Q: What does ML-HSE06 + spin-orbit coupling give for the junction between InAlP (25% In) and ZnS$_{0.6875}$Se$_{0.0625}$Te$_{0.25}$, coherently strained to (001)-oriented GaAs (remark: this method failed a lab check)?
A: The valence-band edge of In$_{0.25}$Al$_{0.75}$P above that of ZnS$_{0.6875}$Se$_{0.0625}$Te$_{0.25}$ is -0.10 eV.

Task: estimate the ML-HSE06 + spin-orbit coupling result for the junction between In$_{0.5625}$Al$_{0.1875}$Ga$_{0.25}$P and InAlAs (25% In), coherently strained to (001)-oriented InP (remark: this method failed a lab check).
Answer: valence-band edge of In$_{0.5625}$Al$_{0.1875}$Ga$_{0.25}$P above that of In$_{0.25}$Al$_{0.75}$As -0.07 eV